# Learned estimates of DFT results for materials that may not exist (not first-principles results)

Crystal & Space group & Case & Theory & Remark & Ionization potential [eV] \\
\hline
RbTiBr3(011) & P-1, no. 2 & from the bulk band edges & ML-r2SCAN+U+rVV10 & - & 4.25 \\
Al2S3 & Cc & (010) surface, from the bulk band edges & ML-HSE06 & - & 6.86 \\
InGeNbS5(001) & P-1, no. 2 & from the bulk band edges & ML-r²SCAN & - & 5.66 \\
Ca2OCl2(121) & Ibam, no. 72 & from the bulk band edges & ML-r²SCAN & - & 5.91 \\
diindium trisulfide(11-26) & R-3, no. 148 & from the bulk band edges & ML-r²SCAN & - & 6.52 \\
CsKMoO4·2H2O(101) & P2_12_12_1, no. 19 & from the bulk band edges & ML-r²SCAN & - & 6.51 \\
Tl2CaTa2O7(131) & C2/m, no. 12 & from the bulk band edges & ML-r²SCAN & - & 5.58 \\
ferric fluoride(10-11) & R-3c, no. 167 & from the bulk band edges & ML-HSE06 & - & 12.06 \\
Y4CrOS6(010) & Pmn2_1, no. 31 & from the bulk band edges & ML-r²SCAN & - & 4.59 \\
CsAl3Tl3VF24 & P2/m & (10-1) surface, from the bulk band edges & ML-HSE06 & - & 11.34 \\
MgMo2O7 & Pa-3 & (111) surface, from the bulk band edges & ML-r²SCAN & - & 9.17 \\
HgScBr3(11-23) & R-3, no. 148 & from the bulk band edges & ML-HSE06 & - & 5.83 \\
Cd4NiO5(101) & C2/m, no. 12 & from the bulk band edges & ML-HSE06 & - & 5.41 \\
K3TiSi4(101) & Pnma, no. 62 & from the bulk band edges & ML-HSE06 & - & 2.74 \\
Zn3HgC4N8(110) & Cmcm, no. 63 & from the bulk band edges & ML-HSE06 & - & 6.84 \\
MgGa2O4 & Imma & (011) surface, from the bulk band edges & ML-HSE06 & - & 6.45 \\
Pt4SeS3 & I-42m & (110) surface, from the bulk band edges & ML-r²SCAN & - & 5.80 \\
rubidium hexafluorohafnate(IV) & P-3m1, no. 164 & (10-10) facet, from the bulk band edges & ML-HSE06 & - & 8.98 \\
CsTe4Se2(101) & P1, no. 1 & from the bulk band edges & ML-r2SCAN+rVV10 & - & 4.74 \\
ordered Ba0.625Ca0.375Te(10-17) & R-3m, no. 166 & from the bulk band edges & ML-HSE06 & - & 4.71 \\
TlSc2PS2(01-11) & P-3m1, no. 164 & from the bulk band edges & ML-HSE06 & - & 4.43 \\
Sc2TiO5 & P21 & (001) surface, from the bulk band edges & ML-r²SCAN & - & 6.20 \\
zinc pyrovanadate(001) & C2/c, no. 15 & from the bulk band edges & ML-r²SCAN & - & 7.26 \\
RbDy7Te4SeS7(023) & P-1, no. 2 & from the bulk band edges & ML-r2SCAN+rVV10 & 4f levels left out & 5.25 \\
GaIn3Sb4 & P-43m & (110) surface, from the bulk band edges & ML-r2SCAN+rVV10 & - & 4.71 \\
B2NP(110) & I-42d, no. 122 & from the bulk band edges & ML-HSE06 & - & 5.99 \\
BiIrO3(100) & Pnma, no. 62 & from the bulk band edges & ML-r²SCAN & - & 4.41 \\
Rb2Na3MgF7(001) & I-4, no. 82 & from the bulk band edges & ML-r²SCAN & - & 6.57 \\
Sr3B2S6(001) & C2/c, no. 15 & from the bulk band edges & ML-HSE06 & - & 5.50 \\
Sr2ZnO3(010) & C2/c, no. 15 & from the bulk band edges & ML-HSE06 & - & 3.94 \\
Cu2CdSiSeS3 & Cm & (010) surface, from the bulk band edges & ML-r²SCAN & - & 5.62 \\
In2HgSiS4(120) & Pmn2_1, no. 31 & from the bulk band edges & ML-r²SCAN & - & 5.17 \\